{"compound": "Nd2Mo2O9", "space_group": "P1", "method": "ML-r2SCAN meta-GGA", "remark": "4f levels left out", "estimated band-gap energy [eV]": 3.07}
{"compound": "NiIn2O", "space_group": "P-4m2", "method": "ML-r2SCAN meta-GGA", "estimated band-gap energy [eV]": 0.00}